MoNi₆Pd in P4/mmm was studied in ML-r2SCAN, where its plasma frequency equals 3.0 eV.
Within ML-r2SCAN, La₅Si₇ in P-62m is found to have a plasma frequency of 2.4 eV.
Within ML-r2SCAN, Hf₂ZnGa₃ in Cmc2₁ is found to have a plasma frequency of 3.5 eV.
Ho₂Rh₃Ga in P-3m1 was studied in ML-r2SCAN, where its plasma frequency equals 2.6 eV.
Within ML-r2SCAN, HoNbV₄SiB₄ in P6/mmm is found to have a plasma energy in r2SCAN of 3.1 eV.
NbSiAg₄Pd₁₆ in P1 was studied in ML-r2SCAN, where its plasma frequency equals 3.1 eV.
Within ML-r2SCAN, Zn2GeN2 in Cm is found to have a plasma frequency of 2.2 eV.
Within ML-r2SCAN+rVV10, Y₅Ge₂B₂ in Cmce is found to have a plasma frequency of 2.0 eV.
Within ML-r2SCAN, Hf₄C₂O in C2/m is found to have a plasma frequency of 3.5 eV.
CaSiAs in P4/nmm was studied in ML-r2SCAN, where its plasma frequency equals 4.2 eV.
ordered CuSi₀.₆Sn₀.₄Sb₀.₄P₀.₆Ir in R3m was studied in ML-r2SCAN, where its plasma frequency equals 4.1 eV.
Within ML-r2SCAN, Ba₅Sb₃ in I4/mcm is found to have a plasma frequency of 0.6 eV.
RhPdPtAu in P4mm was studied in ML-r2SCAN, where its plasma frequency equals 6.0 eV.
Ca3Y2TiAs6 in C2/m was studied in ML-r2SCAN, where its plasma frequency equals 2.8 eV.
Ho₃Pd₂Ga₉ in Immm was studied in ML-r2SCAN, where its plasma frequency equals 3.5 eV.
Within ML-r2SCAN, ZrSiGa in P-62m is found to have a plasma frequency of 3.8 eV.
Within ML-r2SCAN, Ca2Pt4GaSi3 in P-4m2 is found to have a plasma frequency of 4.8 eV.
Ga₂SiGeMo₉Pd₈ in P4/mmm was studied in ML-r2SCAN, where its plasma frequency equals 3.6 eV.
Within ML-r2SCAN, Zr₆Pt₂C in P2₁/c is found to have a plasma frequency of 1.8 eV.
Ta₃HfZr₁₂ in P4/mmm was studied in ML-r2SCAN, where its plasma frequency equals 4.5 eV.
Within ML-r2SCAN, In7Si in Fm-3m is found to have a plasma frequency of 8.4 eV.
Within ML-r2SCAN, Ti₃V₂C₄ in C2/m is found to have a plasma frequency of 3.0 eV.
Within ML-r2SCAN, La₂ScAg₂ in P4/mbm is found to have a plasma frequency of 2.5 eV.
Within ML-r2SCAN, Ni₉ZnSb₂ in P2₁/m is found to have a plasma frequency of 2.8 eV.